Estimates from a network trained on simulations for materials that may not exist

With ML-r2SCAN+rVV10 with HSE06 band edges, we obtain for an orthorhombic Ru5Si3(010)/ilmenite-type CaSnO3(0001) stack (remark: this method failed a lab check) a φ_Bn of 0.71 eV.

With ML-r2SCAN+rVV10 with HSE06 band edges, we obtain for a fcc Pd(100)/orthorhombic InOF(100) stack (remark: this method failed a lab check) a φ_Bn of 0.26 eV.

Calculations on a Heusler Co2MnGe(110)/rhombohedral Ga2O3(0001) stack with ML-r2SCAN+rVV10 with HSE06 band edges (remark: this method failed a lab check) yield a φ_Bn of 1.47 eV.

With ML-r2SCAN+rVV10 with HSE06 band edges, we obtain for a L12 VRh3(111)/orthorhombic K2PtS2(001) stack (remark: this method failed a lab check) a φ_Bn of 1.80 eV.